Every entry in this file is a machine-learned estimate of what the listed functional would return, not a calculated or measured result. Some random noise has been added.

According to estimated HSE06, the complex binding energy for neutral pair from neutral constituents (energy cost of separating the pair) for Al on Ge's site next to W on Si's site in zinc-blende SiGe (F-43m, an ordered alloy) equals -0.27 eV.
The association energy (neutral pair from neutral constituents, > 0 is attractive) obtained with estimated HSE06 for the Y_Si–La_Ge center in zinc-blende SiGe (modeled as an ordered alloy) is about 2.50 eV.
With estimated HSE06, the complex binding energy (neutral pair from neutral constituents, positive = bound) for the Al$_\text{i}$-C$_\text{Si}$ associate in zinc-blende SiGe (an ordered alloy) is about 1.0 eV.
The entry for an interstitial Co atom held at a monovacancy with two Be substituted in its first shell in diamond cubic Si (Fd-3m) records the estimated HSE06 trap binding energy (last interstitial only, all species neutral, positive if trapped) as 2.3 eV.
System: an interstitial vanadium atom adjacent to an interstitial O atom in zinc-blende SiGe (an ordered alloy); functional: estimated HSE06; pair binding energy for neutral defects (positive = bound): 0.6 eV.
The table lists the estimated HSE06 interstitial detachment energy (cost of moving the added interstitial far from the cluster, all species neutral) for a monovacancy with three B substituted in its first shell in α-germanium with interstitial Li attached as 2.0 eV.
The predicted trap binding energy (last interstitial only, all species neutral, positive if trapped) for an extra H atom between lattice sites trapped by the vacancy-centred Te2V cluster in diamond cubic Si (Fd-3m), using estimated HSE06, is 2.3 eV.
In the case of a defect pair of a S interstitial defect and a substitutional O impurity (S<sub>i</sub>–O<sub>Si</sub>) in Si, the binding energy of the complex (positive if bound) for neutral defects from estimated HSE06 is 3.3 eV.
Density functional theory with estimated HSE06 puts the interstitial trapping energy for a single Co interstitial added to a vacancy whose nearest neighbours include three Sn in Ge (remark: all defects neutral) at 2.4 eV.
The entry for a single Ga3V defect in Si after capturing an interstitial Na atom records the estimated HSE06 trap binding energy (last interstitial only, all species neutral, positive if trapped) as 2.4 eV.
For a Na–Ga defect pair (NaGe–GaSi) in zincblende SiGe (F4̄3m, #216, ordered alloy phase), estimated HSE06 gives the association energy (> 0 is attractive) for neutral defects as 0.88 eV.
Checked the estimated HSE06 total binding energy (fully separated minus clustered, neutral charge states throughout) for a monovacancy with two In and two Sn substituted in its first shell in diamond cubic Si (Fd-3m) and got 5.0 eV.
